# ML estimates for possibly hypothetical materials

Ba2Ge5P (I4mm)
functional: ML-DFT (r2SCAN)
average interband ε₂ between 800 and 2500 nm: 23.3